Rough figures, taken from calculations and perturbed at random.

Going by approximate r²SCAN, the ΔE$_m$ for 3D migration for V$_{\mathrm{Ga}}$-mediated Hf$_{\mathrm{Ga}}$ diffusion in zinc-blende GaP (doubly negative) should be about 1.9 eV.
For V$_{\mathrm{O}}$-mediated C$_{\mathrm{O}}$ diffusion in zircon-type HfSiO$_4$ (doubly negative) (remark: At the highest saddle the closed shell isn't the lowest electronic state), the E$_{mig}$ along [0 1 0] expected from approximate r²SCAN is 4.0 eV.
For Mo migration by the interstitial mechanism in SiC (P63mc, 4H, charge 0) (remark: The lowest form's or the saddle's largest moves, in the smaller cell and then in HSE06, add up to over 0.8 Å, so HSE06's value is less sure; If the spin changes on the way, to 2 unpaired electrons, the barrier in r2SCAN could be as low as 3.34 eV), we find the approximate HSE06 ΔE$_m$ for migration in the (0 0 1) plane to be 3.49 eV.
The approximate HSE06 data give the ΔE$_m$ for 3D migration for V$_{\mathrm{C}}$-mediated B$_{\mathrm{C}}$ diffusion in diamond-cubic C (singly negative, unpaired electrons: 2) as 4.65 eV.
For a system consisting of Cr$_{\mathrm{i}}$ migration in monoclinic ZrO$_2$ (triply positive, unpaired electrons: 3), the approximate r²SCAN E$_{mig}$ along [1 0 1] is 2.0 eV.
